Estimates, from a fitted model

# ML-estimated band gap [electronvolts]; ML-estimated melting temperature [K]; ML-estimated volume per atom [Å³]
Al2Be3Ge6O18 = 6.54 1805 12.0
Mg0.08Zn0.92O = 3.42 1991 12.1
Fm-3m PbTe0.45Se0.245O0.105S0.2 = 0.42 1136 29
Ba5Cr4.6Mo0.4O14 = 1.49 1962 13.4
Ho3Mg0.5SiS5.25Se1.75 = 2.51 1510 21
NaLaInBrO3 = 3.79 1571 17.4
YbYAgSe3 = 1.58 1568 24
NaCrAsO5 = 1.74 1250 11.8